Estimated by a model fitted to DFT

Within ML-r2SCAN+rVV10, fcc Th(110)/tetragonal TiAl3(101) is found to have a work of separation of 2.72 J/m².
rhombohedral HgIn(10-14)/orthorhombic AlInN2(100) [wurtzite (11-20)] was studied in ML-r2SCAN+rVV10 (remark: this method failed a lab check: work of separation), where its work of separation equals 1.48 J/m².
Within ML-r2SCAN+rVV10, orthorhombic CrB(010)/stannite Cu2CdSnTe4(001) (remark: this method failed a lab check: work of separation) is found to have a work of separation of 2.33 J/m².
Within ML-r2SCAN+rVV10, orthorhombic YSi(111)/cubic SrTiO3(100) (remark: this method failed a lab check: work of separation) is found to have a work of separation of 1.39 J/m².